Predictions of a model fitted to DFT for possibly hypothetical materials:

- triclinic BaSrZn₆Te₄O₄ (P-1): ML-r2SCAN meta-GGA estimated energy gap 2.1 eV
- MnNb6VB7O7 (Cmcm): ML-r2SCAN meta-GGA estimated energy gap 0.0 eV